Neural-network predictions for real and hypothetical materials:

## triclinic C8H9BrOS (P-1)
ML-HSE06 results
estimated band gap: 4.19 eV

## tetragonal CdMgGe6Te6Se2 (P-4m2)
ML-HSE06+D3 results
estimated band gap: 0.80 eV

## orthorhombic ULi2TeO7 (Imma)
ML-HSE06 results
estimated band gap: 3.70 eV

## hexagonal Ni2K2Si2O7 (P63/mcm)
ML-HSE06 results
estimated band gap: 5.33 eV

## orthorhombic Nb4CoSe4 (Pbam)
ML-HSE06 results
estimated band gap: 0.00 eV

## monoclinic LiGeSi2As3 (C2/m)
ML-HSE06 results
estimated band gap: 1.45 eV

## rhombohedral PbMgGa2O6 (R-3)
ML-HSE06 results
estimated band gap: 3.06 eV

## tetragonal ZrMgN2 (I41/amd)
ML-HSE06 results
estimated band gap: 1.51 eV

## tetragonal SnMgAg2S4 (I-4)
ML-HSE06 results
estimated band gap: 1.96 eV

## monoclinic FeAg3S4 (P21/c)
ML-HSE06 results
estimated band gap: 0.00 eV

## rhombohedral NbMg2O6 (R-3)
ML-HSE06 results
estimated band gap: 3.84 eV

## tetragonal In2AgTe4 (I-4)
ML-HSE06 results
estimated band gap: 0.00 eV

## monoclinic La6Ge2NS (P21/c)
ML-HSE06 results
estimated band gap: 0.00 eV

## monoclinic Ac3O6B (P21/c)
ML-GW (G₀W₀@r²SCAN) results
estimated band gap: 5.86 eV

## triclinic Ga3BeSc3SiO12 (P-1)
ML-HSE06 results
estimated band gap: 5.77 eV

## monoclinic Ga2La3Si4 (C2/m)
ML-HSE06 results
estimated band gap: 0.00 eV